Learned estimates of DFT results for real and hypothetical materials (not calculations).

amorphous Si0.65Ca0.35O0.692N0.639
functional: ML-r2SCAN+rVV10
remark: a learned potential made the glass
Young's modulus: 116 GPa

V12IrSi3 in Pmmm
functional: ML-DFT-r2SCAN
estimated band gap: 0.00 eV

orthorhombic GdWO3 in Amm2
functional: ML-DFT-r2SCAN
estimated band gap: 0.69 eV

CuZn/O-terminated diamond (111) interface
functional: ML-DFT-r2SCAN
interface energy: -2.93 J/m²

BaSrCa3Mg3Co16O32 in P-1
functional: ML-r2SCAN+U
hole mass: 8.5 m_e

Fe12Te2SeO26 in R-3
functional: ML-DFT-HSE06
static permittivity: 17.9

Pb3O4 (110) (Pbam) on Zr2N2S (0001) (P63/mmc)
functional: ML-r2SCAN+rVV10 with HSE06 band edges
valence offset (film less substrate): -0.80 eV

Ni (111) in contact with CdF2 (111) (fluorite structure)
functional: ML-r2SCAN+rVV10 with HSE06 band edges
electron barrier: 0.55 eV